These calculated values have been blurred a little, so none is exact

{"formula": "monoclinic HfO2", "sg": "P21/c", "case": "S_O-Y_Hf pair", "xc": "approximate HSE06", "remark": "a level of S_O–Y_Hf may be missing", "binding energy (attraction positive) for S_O(0) + Y_Hf(-1) → S_O–Y_Hf(-1) [eV]": 0.05}
{"formula": "wurtzite AlN", "case": "complex of an empty N lattice site and a single Hf atom replacing Al at nearest-neighbour separation", "xc": "approximate HSE06", "charge-conserving binding energy for Hf_Al(+1) + v_N(0) → Hf_Al–v_N(+1) [eV]": 1.4}
{"formula": "monoclinic ZrO2", "case": "complex of strontium substituting for zirconium and yttrium in place of one zirconium atom", "xc": "approximate HSE06", "remark": "the host may rearrange around Sr_Zr–Y_Zr(0); the host may rearrange around Sr_Zr(0)", "E_B (neutral) [eV]": 1.18}
{"formula": "anatase TiO2", "case": "complex of aluminum substituting for titanium and the oxygen vacancy", "xc": "approximate HSE06", "binding energy (positive if they attract) (Fermi level at the conduction band's bottom) [eV]": 0.75}
{"formula": "diamond cubic Si", "case": "Si monovacancy and the Se-on-Si substitution side by side", "xc": "approximate HSE06", "binding energy (positive if they attract) (Fermi level at the valence band's top) [eV]": 1.74}
{"formula": "cubic Y2O3", "sg": "Ia-3", "case": "vacant Y site beside an Al_Y substitution", "xc": "approximate HSE06", "complex binding energy with E_F at mid-gap [eV]": 0.28}
{"formula": "4H-SiC", "sg": "P63mc", "case": "sulfur in place of one carbon atom next to a hydrogen interstitial", "xc": "approximate HSE06", "binding energy for all-neutral constituents [eV]": 2.71}
{"formula": "θ-Al2O3", "case": "Hf_Al-N_O pair", "xc": "approximate HSE06", "energy gain upon Hf_Al(0) + N_O(-1) → Hf_Al–N_O(-1) [eV]": 0.08}
{"formula": "antiferrodistortive SrTiO3", "case": "Na on the Sr sublattice and Sc at a site normally held by Ti on neighbouring sites", "xc": "approximate HSE06", "remark": "sensitive to the host's soft mode; the perfect host can distort, which the reference lacks; the host may rearrange around Na_Sr–Sc_Ti(0)", "binding energy evaluated at the host's own trapped hole's level [eV]": 0.27}
{"formula": "germanium", "case": "first-neighbour pair formed by a single Li interstitial and Si substituting for Ge", "xc": "approximate HSE06", "binding energy in the neutral charge state [eV]": 0.47}
{"formula": "bulk 2H-MoS2", "case": "nearest-neighbor pair of a Nb_Mo substitution and substitutional chlorine on the sulfur sublattice", "xc": "approximate HSE06", "energy gain upon Cl_S(+1) + Nb_Mo(-1) → Cl_S–Nb_Mo(0) [eV]": 0.75}
{"formula": "zinc-blende ZnS", "case": "one Na atom in place of a host Zn atom next to Ag substituting for Zn", "xc": "approximate HSE06", "binding energy of the pair in charge state -2 [eV]": 0.22}
{"formula": "rutile GeO2", "sg": "P42/mnm", "case": "As in place of one Ge atom paired with F substituting for O", "xc": "approximate HSE06", "fixed-charge binding energy for As_Ge(-1) + F_O(+1) → As_Ge–F_O(0) [eV]": 0.86}
{"formula": "zinc-blende AlAs", "sg": "F-43m", "case": "first-neighbour pair formed by Si occupying one Al site and substitutional Si on the Al site", "xc": "approximate HSE06", "binding energy of the pair in charge state 0 [eV]": 0.55}
{"formula": "quartz (SiO2)", "sg": "P3221", "case": "nearest-neighbour pair of substitutional B on the Si site and substitutional C on the O site", "xc": "approximate HSE06", "remark": "B_Si–C_O(+3) may not be converged; the host may rearrange around B_Si–C_O(+3)", "binding energy (Fermi level at the valence band's top) [eV]": 6.01}
{"formula": "wurtzite GaN", "sg": "P63mc", "case": "Be interstitial with B on the Ga sublattice as its nearest neighbour", "xc": "approximate HSE06", "binding energy (positive if they attract) (B_Ga(0) + Be_i(+2) → B_Ga–Be_i(+2)) [eV]": 1.38}
{"formula": "monoclinic Ga2O3", "case": "Ca_Ga-Li_i pair", "xc": "approximate HSE06", "binding energy (positive if they attract) (Ca_Ga(0) + Li_i(+1) → Ca_Ga–Li_i(+1)) [eV]": -0.04}
{"formula": "Cu2O", "sg": "Pn-3m", "case": "H at an interstitial site next to H at an interstitial site", "xc": "approximate HSE06", "binding energy in the neutral charge state [eV]": 1.08}
{"formula": "Hf0.5Zr0.5O2 in hafnia's polar orthorhombic form, with Hf and Zr in alternate (001) planes", "case": "nearest-neighbor pair of a C_O substitution and an Al_Hf substitution", "xc": "approximate HSE06", "remark": "the host may rearrange around Al_Hf–C_O(+5); Al_Hf–C_O(+5) may not be converged; the host may rearrange around Al_Hf(+1); the host may rearrange around C_O(+6); C_O(+6) may not be converged", "binding energy (positive if they attract) (Fermi level at the host's own trapped hole's level) [eV]": 2.51}
{"formula": "rhombohedral LaAlO3", "case": "one Sr atom in place of a host La atom directly beside Sr at a site normally held by La", "xc": "approximate HSE06", "binding energy (positive if they attract) (Fermi level at mid-gap) [eV]": -0.42}
{"formula": "β-Si3N4", "sg": "P63/m", "case": "O on N's site next to interstitial O", "xc": "approximate HSE06", "remark": "the host may rearrange around O_N(0)", "binding energy of the neutral pair [eV]": 3.62}
{"formula": "C", "sg": "Fd-3m", "case": "single O atom replacing C next to one Be atom in place of a host C atom", "xc": "approximate HSE06", "binding energy of the pair in charge state +1 [eV]": 4.8}
{"formula": "wurtzite ZnO", "case": "Na_Zn-V_Zn pair", "xc": "approximate HSE06", "remark": "the host may rearrange around Na_Zn–v_Zn(0); a level of Na_Zn may be missing", "binding energy (positive if they attract) (Na_Zn(-1) + v_Zn(+1) → Na_Zn–v_Zn(0)) [eV]": 1.47}
{"formula": "tungstenite (WS2)", "sg": "P63/mmc", "case": "empty S lattice site adjacent to an extra H atom between lattice sites", "xc": "approximate HSE06", "pair binding energy (v_S(0) + H_i(0) → v_S–H_i(0)) [eV]": 2.12}